| crystal | symmetry | system | functional | remark | result |
|---|---|---|---|---|---|
| CsKCa6Si2As2 | P2/m | - | ML-r2SCAN | - | ZPVE 27.4 meV/atom |
| rhombohedral Al2O3(01-12) with a NaCl(100) overlayer | - | - | ML-r²SCAN+rVV10 with HSE06 band edges | - | conduction band offset (NaCl relative to Al2O3) -1.80 eV |
| ZrNb7MoW7C8 | P3m1 | - | ML-r2SCAN | - | interband part of Im ε(ω) at a photon energy of 1 eV 39.3 |
| Nb3SBr7 | P3m1 | tellurium atom occupying a bromine lattice site, in the growth limit that most favours this defect | ML-r²SCAN+rVV10 with HSE06 band edges | further charges may be stable | defect formation energy ΔHD,q (q = -1, EF = EV) 1.62 eV |
| VCrMoW | I4mm | - | ML-r2SCAN | - | interband part of Im ε(ω) at a photon energy of 2 eV 30.4 |
| Ccce AuSn4(010) on Fm-3m RbF(100) | - | - | ML-r²SCAN+rVV10 | - | shortest distance across the interface 2.45 Å |
| TcSnI6 | P-31c | - | ML-r²SCAN+rVV10 | - | vibrational Helmholtz free energy at 600 K -265 meV/atom |
| CuCl | P42/ncm | (101) surface | ML-r²SCAN+rVV10 | - | tensile surface stress τ averaged over in-plane directions 0.11 N/m |
| MoInPb | Fddd | - | ML-r2SCAN | - | product of bulk resistivity and mean free path (ρ0λ) along the optimal axis 20.2 ×10⁻¹⁶ Ω m² |
| Pd4Ni2Sn | P-6m2 | - | ML-r2SCAN | - | N(EF) 0.73 per eV per atom |
| MnSn3S6 | P2_1/m | - | ML-r2SCAN | - | largest local spin moment inside an integration sphere 4.29 μB |
| V6MnIn | Pm-3 | - | ML-r2SCAN | - | interband part of Im ε(ω) at a photon energy of 1 eV 62 |